Estimates for ideal, clean interfaces

surrogate r2SCAN+rVV10 run on NiGe(101)/LaRh(010) stack finished: ideal work of separation = 2.55 J m⁻²